Machine-learning estimates, not calculations

estimated r2SCAN+rVV10 predicts that MnPt(101)/fcc Co(100) has a work per unit area to separate the interface into two free surfaces of 4.15 J/m^2. estimated r2SCAN+rVV10 predicts that Pt2Te3(0001)/Pd(111) has a work per unit area to separate the interface into two free surfaces of 2 J/m^2. estimated r2SCAN+rVV10 gives Pm-3m NiAl(111) on P42/nmc HfO2(101) (remark: this method failed a lab check: work of separation) a work per unit area to separate the interface into two free surfaces of 1.53 J/m^2. estimated r2SCAN+rVV10 gives WTe2(001)/AgBr(111) (remark: this method failed a lab check: work of separation) a work per unit area to separate the interface into two free surfaces of 0.41 J/m^2. estimated r2SCAN+rVV10 predicts that ZnAl2Te4(100)/AgAlO2(10-10) has a work per unit area to separate the interface into two free surfaces of 0.29 J/m^2. estimated r2SCAN+rVV10 predicts that PaN(111)/Pt2B(10-10) has a work per unit area to separate the interface into two free surfaces of 4.6 J/m^2. estimated r2SCAN+rVV10 gives Pm-3m VTc(110) on Cmcm InVO4(001) (remark: this method failed a lab check: work of separation) a work per unit area to separate the interface into two free surfaces of 2.74 J/m^2. estimated r2SCAN+rVV10 gives PrH2(110)/BaO2(001) (remark: this method failed a lab check: work of separation) a work per unit area to separate the interface into two free surfaces of 2.73 J/m^2. estimated r2SCAN+rVV10 gives Pb(110)/Cu2O(110) (remark: this method failed a lab check: work of separation) a work per unit area to separate the interface into two free surfaces of 1.49 J/m^2. estimated r2SCAN+rVV10 predicts that P63/mmc Be(0001) on Fd-3m ZnGa2O4(100) (remark: this method failed a lab check: work of separation) has a work per unit area to separate the interface into two free surfaces of 2.68 J/m^2. estimated r2SCAN+rVV10 gives Immm CsS(011) on I-42d CuGaS2(101) a work per unit area to separate the interface into two free surfaces of 0.73 J/m^2. estimated r2SCAN+rVV10 predicts that Zr5Ge3(10-10)/CrB4(101) has a work per unit area to separate the interface into two free surfaces of 3.78 J/m^2. estimated r2SCAN+rVV10 gives Pm-3m LaMg(100) on I-42d ZnSiAs2(100) (remark: this method failed a lab check: work of separation) a work per unit area to separate the interface into two free surfaces of 2.67 J/m^2. estimated r2SCAN+rVV10 predicts that Fm-3m NaF(100) on F-43m NdPdBi(100) has a work per unit area to separate the interface into two free surfaces of 0.46 J/m^2. estimated r2SCAN+rVV10 predicts that ZrRh3(111)/ilmenite-type CaSnO3(0001) (remark: this method failed a lab check: work of separation) has a work per unit area to separate the interface into two free surfaces of 1.32 J/m^2. estimated r2SCAN+rVV10 gives RuO2(110)/Ba2Bi2O5(100) (remark: this method failed a lab check: work of separation) a work per unit area to separate the interface into two free surfaces of 1.26 J/m^2. estimated r2SCAN+rVV10 gives Al3Sc(111)/TiC(110) (rock salt structure) (remark: this method has passed no lab check, and failed one on pairs that react) a reversible work per unit area to separate the interface into two free surfaces of 4.02 J/m^2. estimated r2SCAN+rVV10 gives P21/m Pt6Si5(001) on Cmcm CaAg(111) a work per unit area to separate the interface into two free surfaces of 2.45 J/m^2. estimated r2SCAN+rVV10 gives P63/mmc InSe(0001) on Pnma BaCO3(100) a work per unit area to separate the interface into two free surfaces of 0.24 J/m^2. estimated r2SCAN+rVV10 predicts that Ni(111)/GaN(11−20) (wurtzite structure) (remark: this method failed its lab check) has a reversible work per unit area to separate the interface into two free surfaces of 2.43 J/m^2. estimated r2SCAN+rVV10 gives I4/mmm SrGa4(103) on P63/mmc LaSeF(10-10) (remark: this method failed a lab check: work of separation) a work per unit area to separate the interface into two free surfaces of 0.55 J/m^2. estimated r2SCAN+rVV10 predicts that C2/c Ta6S(100) on Pm-3m YAg(110) has a work per unit area to separate the interface into two free surfaces of 2.6 J/m^2. estimated r2SCAN+rVV10 predicts that Ti2AlN(0001)/VH2(111) has a work per unit area to separate the interface into two free surfaces of 4.64 J/m^2. estimated r2SCAN+rVV10 gives R-3 La4Ti3O12(10-14) on Pnma CaZrO3(010) a work per unit area to separate the interface into two free surfaces of 1.62 J/m^2.